- CoSr2O5 (No. 1): ML-r2SCAN+U conduction-band effective mass 12 m_0
- Pb4RaSe5 (No. 71): ML-r2SCAN+rVV10 conduction-band effective mass 0.23 m_0
- AgIn3CsS4I3 (No. 148): ML-r2SCAN+rVV10 conduction-band effective mass 0.3 m_0
- Li4TlCu5O6 (Cmc21): ML-r2SCAN+U conduction-band effective mass 1.1 m_0
- Ca4Sr2Te3Se3 (No. 7): ML-r2SCAN+rVV10 conduction-band effective mass 0.4 m_0
- Nb5Y3Sr2F30 (No. 139): ML-HSE06 with spin-orbit coupling where it matters conduction-band effective mass 10 m_0
- Sn2CaSe3 (No. 139): ML-r2SCAN meta-GGA conduction-band effective mass 0.17 m_0
- Li2FeSnAs4O14 (No. 1): ML-r2SCAN+U conduction-band effective mass 0.5 m_0
- HgAgLiGeSeS3 (No. 8): ML-r2SCAN meta-GGA conduction-band effective mass 0.21 m_0
- InMgIO6 (No. 102): ML-r2SCAN meta-GGA conduction-band effective mass 0.3 m_0
- ordered Mg0.25Cd0.25Zn0.5Te (No. 82): ML-r2SCAN meta-GGA conduction-band effective mass 0.14 m_0
- TaGa2O5 (No. 14): ML-r2SCAN meta-GGA conduction-band effective mass 1.8 m_0
- RuAgCs2Cl6 (No. 225): ML-r2SCAN+rVV10 conduction-band effective mass 4 m_0
- ZrMoO4 (I41/amd): ML-r2SCAN+U conduction-band effective mass 1.2 m_0
- VCaO3 (No. 2): ML-r2SCAN+U conduction-band effective mass 7 m_0
- AlNi4B7Pt4O24 (No. 148): ML-r2SCAN+U conduction-band effective mass 6 m_0
- C9H10BF4NO2 (No. 2): ML-r2SCAN+rVV10 conduction-band effective mass 6 m_0
- Sc3SbO7 (No. 63): ML-HSE06 with spin-orbit coupling where it matters, over all directions conduction-band effective mass 1.4 m_0
- MoCr2NaO8 (No. 119): ML-r2SCAN+U conduction-band effective mass 1.9 m_0
- C2H5N4Cl (P21): ML-r2SCAN+rVV10 conduction-band effective mass 5 m_0
- SnNiHf (No. 216): ML-r2SCAN meta-GGA conduction-band effective mass 0.5 m_0
- GaBi2YO6 (No. 146): ML-r2SCAN meta-GGA conduction-band effective mass 0.9 m_0
- K2GeTe3O12 (No. 166): ML-r2SCAN meta-GGA conduction-band effective mass 0.3 m_0
- cubic perovskite VCsF3: ML-r2SCAN+U conduction-band effective mass 0.6 m_0